Estimated by a model fitted to DFT

Calculations on cubic Co2MnSi (211) on a hexagonal Pd2Ge (11-21) substrate with estimated r²SCAN+rVV10 yield an ideal work of separation (W_sep) of 3.3 J/m2.

Calculations on orthorhombic IrGe (001) on an orthorhombic LiC (011) substrate with estimated r²SCAN+rVV10 (remark: this method failed a lab check: work of separation) yield an ideal work of separation (W_sep) of 1.2 J/m2.

Calculations on rhombohedral InGaZnO4 (11-20) on a cubic PbS (111) substrate with estimated r²SCAN+rVV10 yield an ideal work of separation (W_sep) of 0.5 J/m2.

With estimated r²SCAN+rVV10, we obtain for tetragonal Pt2Si (112) on a cubic Fe3Si (110) substrate an ideal work of separation (W_sep) of 4.1 J/m2.

Calculations on cubic TbZn (100) on a cubic BeSe (110) substrate with estimated r²SCAN+rVV10 (remark: this method failed a lab check: work of separation) yield an ideal work of separation (W_sep) of 1.5 J/m2.

With estimated r²SCAN+rVV10, we obtain for rhombohedral Ba2BiSbO6 (01-12) on an orthorhombic CaSnO3 (010) substrate an ideal work of separation (W_sep) of 1.1 J/m2.

Calculations on I4/mmm Gd2BiO2(001) on P63/mmc NiSb(10-10) with estimated r²SCAN+rVV10 yield an ideal work of separation (W_sep) of 2.2 J/m2.

Calculations on Pt3Sn (111) bonded to Cu2O (111) with estimated r²SCAN+rVV10 (remark: this method failed a lab check: a work of adhesion's change between two substrates) yield a separation work of 2.3 J/m2.

Calculations on Pa-3 PdSb2(110) on Pm-3m PdCu3(110) with estimated r²SCAN+rVV10 yield an ideal work of separation (W_sep) of 2.6 J/m2.

With estimated r²SCAN+rVV10, we obtain for tetragonal Zr5Te4 (100) on a cubic ThTe (110) substrate an ideal work of separation (W_sep) of 0.9 J/m2.

Calculations on orthorhombic CaTiO3 (001) on an orthorhombic Bi2S3 (100) substrate with estimated r²SCAN+rVV10 yield an ideal work of separation (W_sep) of 0.6 J/m2.

With estimated r²SCAN+rVV10, we obtain for Pmn21 AgCu2PS4(010) on P42/nmc ZrO2(101) an ideal work of separation (W_sep) of 0.7 J/m2.

Calculations on hexagonal Pt2Si3 (0001) on a cubic NdCd (110) substrate with estimated r²SCAN+rVV10 yield an ideal work of separation (W_sep) of 2.7 J/m2.

With estimated r²SCAN+rVV10, we obtain for tetragonal Ni3P (101) on a trigonal Mg4Nb2O9 (0001) substrate (remark: this method failed a lab check: work of separation) an ideal work of separation (W_sep) of 1.1 J/m2.

Calculations on Pm-3m MgPd(110) on P6222 NbSi2(10-10) with estimated r²SCAN+rVV10 yield an ideal work of separation (W_sep) of 2.4 J/m2.

With estimated r²SCAN+rVV10, we obtain for hexagonal Zn (0001) on a trigonal AgScSe2 (0001) substrate (remark: this method failed a lab check: work of separation) an ideal work of separation (W_sep) of 1.3 J/m2.

With estimated r²SCAN+rVV10, we obtain for orthorhombic FeB (110) on a tetragonal Ba3In2O6 (001) substrate (remark: this method failed a lab check: work of separation) an ideal work of separation (W_sep) of 1.3 J/m2.

Calculations on cubic ErAs (100) on a tetragonal AlInAs2 (100) [zincblende (110)] substrate with estimated r²SCAN+rVV10 (remark: this method failed a lab check: work of separation) yield an ideal work of separation (W_sep) of 0.9 J/m2.

Calculations on cubic SrMg (111) on a tetragonal MgSiAs2 (100) substrate with estimated r²SCAN+rVV10 (remark: this method failed a lab check: work of separation) yield an ideal work of separation (W_sep) of 2.1 J/m2.

With estimated r²SCAN+rVV10, we obtain for rhombohedral LaCuO2 (01-12) on a tetragonal RbN3 (100) substrate an ideal work of separation (W_sep) of 0.8 J/m2.

Calculations on tetragonal Zr2Ni (110) on a cubic K2Pt (111) substrate with estimated r²SCAN+rVV10 (remark: this method failed a lab check: work of separation) yield an ideal work of separation (W_sep) of 2 J/m2.

Calculations on tetragonal ZrAl3 (001) on a tetragonal MgH2 (100) substrate with estimated r²SCAN+rVV10 (remark: this method failed a lab check: work of separation) yield an ideal work of separation (W_sep) of 1 J/m2.

Calculations on orthorhombic Y4C5 (110) on a trigonal CaCd2As2 (0001) substrate with estimated r²SCAN+rVV10 (remark: this method failed a lab check: work of separation) yield an ideal work of separation (W_sep) of 1.2 J/m2.

Calculations on P63/mmc Os(0001) on Imma BaAg2(011) with estimated r²SCAN+rVV10 yield an ideal work of separation (W_sep) of 2.3 J/m2.

Calculations on cubic Sc3InN (110) on an orthorhombic PtO2 (110) substrate with estimated r²SCAN+rVV10 (remark: this method failed a lab check: work of separation) yield an ideal work of separation (W_sep) of 4.8 J/m2.

Calculations on hexagonal Nd (0001) on a cubic BaF2 (110) substrate with estimated r²SCAN+rVV10 (remark: this method failed a lab check: work of separation) yield an ideal work of separation (W_sep) of 0.6 J/m2.

With estimated r²SCAN+rVV10, we obtain for monoclinic Pt3Si (10-1) on a cubic KMgH3 (110) substrate (remark: this method failed a lab check: work of separation) an ideal work of separation (W_sep) of 1.5 J/m2.

Calculations on tetragonal InGaAs2 (100) [zincblende (110)] on a tetragonal Cu2ZnSiTe4 (110) substrate with estimated r²SCAN+rVV10 yield an ideal work of separation (W_sep) of 0.8 J/m2.

Calculations on P6/mmm HfB2(11-20) on P43212 ZnP2(001) with estimated r²SCAN+rVV10 (remark: this method failed a lab check: work of separation) yield an ideal work of separation (W_sep) of 2 J/m2.

With estimated r²SCAN+rVV10, we obtain for tetragonal TaAs (101) on a rhombohedral GeTe (11-20) substrate (remark: this method failed a lab check: work of separation) an ideal work of separation (W_sep) of 1.4 J/m2.

With estimated r²SCAN+rVV10, we obtain for P63/mmc AuSn(10-11) on P-3m1 PtSe2(0001) an ideal work of separation (W_sep) of 0.6 J/m2.

With estimated r²SCAN+rVV10, we obtain for cubic Co (100) on a cubic GaAs (100) substrate (remark: this method failed a lab check: work of separation) an ideal work of separation (W_sep) of 2.5 J/m2.